Crystal, Symmetry, System, Theory, Surface formation energy [J/m2]
(0001) Ti2Ni2Cs2O7 surface, "P-31m, #162", -, ML-r2SCAN+U, 0.20
Th3Zr9TeO26, P-1, (132) surface, ML-r2SCAN+rVV10, 1.19